Estimated by a model fitted to DFT

When a complex of Li on the Hf site and a Fe interstitial in polar orthorhombic HfO2 is calculated with ML-HSE06 (remark: shallow levels aren't counted), the location of ε(+3/+2) above the valence band edge is 0.8 eV.
When a complex of Fe substituting for In and a P_In substitution in c-In2O3 is calculated with ML-HSE06 (remark: shallow levels aren't counted), the transition level for +2/+1 relative to the VBM is 1.69 eV.